ML estimates for materials that may not exist (not first-principles results).

Task: estimate the ML-r2SCAN result for YBiV₂O₈ (space group No. 119) (at 300 K).
Answer: four-phonon percentage of the total scattering rate of heat-carrying phonons 11.7

Q: What does ML-r2SCAN give for SnGeS₂ (space group No. 26) (at 300 K)?
A: The four-phonon percentage of the total scattering rate of heat-carrying phonons is 10.6.

Task: estimate the ML-r2SCAN+U result for NiMg₂O₄ (space group No. 74) (at 300 K).
Answer: four-phonon percentage of the total scattering rate of heat-carrying phonons 2.68

Q: What does ML-r2SCAN give for CdCaS₂ (space group No. 6) (at 300 K)?
A: The four-phonon percentage of the total scattering rate of heat-carrying phonons is 14.0.

Q: What does ML-r2SCAN give for Cr₃B₃BrCl₂O₃ (space group No. 4) (at 300 K)?
A: The four-phonon percentage of the total scattering rate of heat-carrying phonons is 16.1.

Q: What does ML-r2SCAN give for ScInMoO6 (space group Pnc2) (at 300 K)?
A: The four-phonon percentage of the total scattering rate of heat-carrying phonons is 4.67.

Task: estimate the ML-r2SCAN result for Ca₈Sb₅Cl (space group No. 82) (at 300 K).
Answer: four-phonon percentage of the total scattering rate of heat-carrying phonons 9.7

Q: What does ML-r2SCAN give for InGaTeO₆ (space group No. 163) (at 300 K)?
A: The four-phonon percentage of the total scattering rate of heat-carrying phonons is 3.05.

Q: What does ML-r2SCAN give for Na₂Cu(SO₄)₂·6H₂O (space group No. 14) (at 300 K)?
A: The four-phonon percentage of the total scattering rate of heat-carrying phonons is 23.2.

Task: estimate the ML-r2SCAN result for NiBeGe2N4 (space group I-4) (at 300 K).
Answer: four-phonon percentage of the total scattering rate of heat-carrying phonons 3.10

Q: What does ML-r2SCAN+rVV10 give for CsDyS₂ (space group No. 194) (at 300 K)?
A: The four-phonon percentage of the total scattering rate of heat-carrying phonons is 9.5.

Task: estimate the ML-r2SCAN+U result for TiMn₃Ge₂O₁₂ (space group No. 1) (at 300 K).
Answer: four-phonon percentage of the total scattering rate of heat-carrying phonons 2.94